Surrogate-model predictions

SiC, Mg_int with charge +2, 4H
functional: ML-estimated HSE06
migration barrier: 2.41 eV

monoclinic HfO2, nearest-neighbor pair of a Fe_i interstitial and Sc substituting for Hf
functional: ML-estimated HSE06
remark: shallow levels aren't counted
+2/+1 ionization level above the VBM: 2.14 eV

α-Al2O3, chlorine in place of one oxygen atom paired with a copper interstitial
functional: ML-HSE06
remark: shallow levels aren't counted
ε(+3/+2) above the valence band maximum: 2.29 eV